# Properties predicted by machine learning for real and hypothetical materials

ML-r²SCAN predicts that a single iron impurity atom in bcc chromium has an enthalpy of dissolution of the solute from its elemental form of 0.59 eV. ML-r²SCAN+rVV10 gives the TiC(100)–1L WSe₂ interface an unrelaxed W_sep of 0.43 J m⁻². ML-r²SCAN+rVV10 gives PdInTe₄ (space group No. 12) an E_form of -0.28 eV/atom. an ML model of a learned potential predicts that a-Si-Al-La-O-N (cation ratio Si:Al:La = 77:20:3, N/(N+O) = 0.36) has a dens. of 2.83 g/cm³.